{"formula": "In0.8125Ga0.1875As0.6875P0.3125/In0.875Ga0.125As0.4375P0.5625 heterostructure on Zn0.375Mg0.625Se(001)", "xc": "ML-HSE06 + spin-orbit coupling", "remark": "this method failed a lab check", "valence band offset of the first layer with respect to the second layer [eV]": 0.1}
{"formula": "In0.625Al0.375As0.3125Sb0.6875/AlSb heterostructure on In0.3125Al0.6875Sb(001)", "xc": "ML-HSE06 + spin-orbit coupling", "remark": "this method failed a lab check", "valence band offset of the first layer with respect to the second layer [eV]": 0.1}
{"formula": "AlAs/Al0.125Ga0.875As0.1875Sb0.8125 on GaSb(001)", "xc": "ML-HSE06 + spin-orbit coupling", "remark": "this method failed a lab check", "valence band offset of the first layer with respect to the second layer [eV]": -0.7}
{"formula": "Ge0.75Si0.25/In0.1875Al0.8125As0.9375Sb0.0625 heterostructure on Si0.5Ge0.5(001)", "xc": "ML-HSE06 + spin-orbit coupling", "remark": "this method failed a lab check", "valence band offset of the first layer with respect to the second layer [eV]": 0.6}
{"formula": "AlSb0.9375As0.0625/In0.1875Al0.8125P0.0625Sb0.9375 heterostructure on In0.125Al0.875Sb(001)", "xc": "ML-HSE06 + spin-orbit coupling", "remark": "this method failed a lab check", "valence band offset of the first layer with respect to the second layer [eV]": 0.0}
{"formula": "AlP0.0625As0.9375/GaAs0.625P0.125Sb0.25 heterostructure on InP(001)", "xc": "ML-HSE06 + spin-orbit coupling", "remark": "this method failed a lab check", "valence band offset of the first layer with respect to the second layer [eV]": -0.7}
{"formula": "In0.5Al0.1875Ga0.3125As/InAs0.1875P0.8125 on In0.5Al0.5P(001)", "xc": "ML-HSE06 + spin-orbit coupling", "remark": "this method failed a lab check", "valence band offset of the first layer with respect to the second layer [eV]": 0.2}
{"formula": "Ga0.125Al0.875As/In0.1875Al0.75Ga0.0625P heterostructure on Al0.9375Ga0.0625As(001)", "xc": "ML-HSE06 + spin-orbit coupling", "remark": "this method failed a lab check", "valence band offset of the first layer with respect to the second layer [eV]": 0.3}
{"formula": "Hg0.0625Mg0.9375Se/In0.4375Al0.125Ga0.4375As on GaAs(001)", "xc": "ML-HSE06 + spin-orbit coupling", "remark": "this method failed a lab check", "valence band offset of the first layer with respect to the second layer [eV]": -1.6}
{"formula": "InP0.6875As0.3125/In0.25Al0.75As0.375P0.625 heterostructure on InP(001)", "xc": "ML-HSE06 + spin-orbit coupling", "remark": "this method failed a lab check", "valence band offset of the first layer with respect to the second layer [eV]": 0.2}
{"formula": "Ga0.125Al0.875Sb/Zn0.375Cd0.25Mg0.375S0.125Se0.875 heterostructure on GaSb(001)", "xc": "ML-HSE06 + spin-orbit coupling", "remark": "this method failed a lab check", "valence band offset of the first layer with respect to the second layer [eV]": 1.4}
{"formula": "AlAs0.875Sb0.125/Zn0.625Mg0.375Se0.5625Te0.4375 on GaAs(001)", "xc": "ML-HSE06 + spin-orbit coupling", "remark": "this method failed a lab check", "valence band offset of the first layer with respect to the second layer [eV]": 0.3}
{"formula": "Ga0.5In0.5Sb/In0.6875Ga0.3125As0.5Sb0.5 heterostructure on GaSb(001)", "xc": "ML-HSE06 + spin-orbit coupling", "remark": "this method failed a lab check", "valence band offset of the first layer with respect to the second layer [eV]": 0.4}
{"formula": "Ga0.25In0.75As/In0.3125Ga0.6875P0.125Sb0.875 heterostructure on In0.125Al0.875Sb(001)", "xc": "ML-HSE06 + spin-orbit coupling", "remark": "this method failed a lab check", "valence band offset of the first layer with respect to the second layer [eV]": -0.3}
{"formula": "InP0.5625As0.4375/In0.625Al0.375As0.125P0.875 heterostructure on InP(001)", "xc": "ML-HSE06 + spin-orbit coupling", "remark": "this method failed a lab check", "valence band offset of the first layer with respect to the second layer [eV]": 0.3}
{"formula": "Ga0.1875In0.8125As/GaSb0.5625As0.4375 heterostructure on InP(110)", "xc": "ML-HSE06 + spin-orbit coupling", "remark": "this method failed a lab check", "valence band offset of the first layer with respect to the second layer [eV]": -0.3}
{"formula": "Zn0.5625Cd0.4375S/AlP0.4375Sb0.5625 on GaAs(001)", "xc": "ML-HSE06 + spin-orbit coupling", "remark": "this method failed a lab check", "valence band offset of the first layer with respect to the second layer [eV]": -1.8}
{"formula": "In0.9375Al0.0625As0.875Sb0.125/Mg0.6875Hg0.3125Se heterostructure on GaSb(110)", "xc": "ML-HSE06 + spin-orbit coupling", "remark": "this method failed a lab check", "valence band offset of the first layer with respect to the second layer [eV]": 1.2}
{"formula": "Al0.8125Ga0.1875As/GaAs0.375Sb0.625 on In0.9375Ga0.0625P(001)", "xc": "ML-HSE06 + spin-orbit coupling", "remark": "this method failed a lab check", "valence band offset of the first layer with respect to the second layer [eV]": -0.9}
{"formula": "In0.3125Al0.6875P0.5Sb0.5/In0.25Al0.75As0.1875Sb0.8125 heterostructure on GaSb(001)", "xc": "ML-HSE06 + spin-orbit coupling", "remark": "this method failed a lab check", "valence band offset of the first layer with respect to the second layer [eV]": -0.2}
{"formula": "Zn0.75Cd0.25S0.1875Se0.125Te0.6875/Zn0.5625Mg0.4375S0.0625Se0.6875Te0.25 on Ge(110)", "xc": "ML-HSE06 + spin-orbit coupling", "remark": "this method failed a lab check", "valence band offset of the first layer with respect to the second layer [eV]": 0.7}
{"formula": "In0.25Al0.6875Ga0.0625As/InSb0.1875As0.8125 heterostructure on InP(001)", "xc": "ML-HSE06 + spin-orbit coupling", "remark": "this method failed a lab check", "valence band offset of the first layer with respect to the second layer [eV]": -0.7}
{"formula": "In0.375Al0.25Ga0.375P/Ga0.6875In0.3125As heterostructure on In0.5Al0.5P(001)", "xc": "ML-HSE06 + spin-orbit coupling", "remark": "this method failed a lab check", "valence band offset of the first layer with respect to the second layer [eV]": -0.7}
{"formula": "InAs/Al0.1875Ga0.8125As0.75P0.25 heterostructure on InP(110)", "xc": "ML-HSE06 + spin-orbit coupling", "remark": "this method failed a lab check", "valence band offset of the first layer with respect to the second layer [eV]": 0.2}